Estimated by a model fitted to DFT

Formula  Method  Remark  W_sep [J/m2]
SiO₂(101̄0) [P3₂21] covered by Nb₃Pt(110) [Pm3̄n]  ML-predicted r2SCAN+rVV10  this method failed a lab check: work of separation  3.32
TlF(100) [Pbcm] covered by Ti₃AlC(100) [Pm3̄m]  ML-predicted r2SCAN+rVV10  this method failed a lab check: work of separation  0.6
Ti₃AlC(100) [Pm3̄m] covered by TaSi₂(0001) [P6₄22]  ML-predicted r2SCAN+rVV10  -  4.13
BN(110) [F4̄3m] covered by YVO₄(110) [I4₁/amd]  ML-predicted r2SCAN+rVV10  -  1.35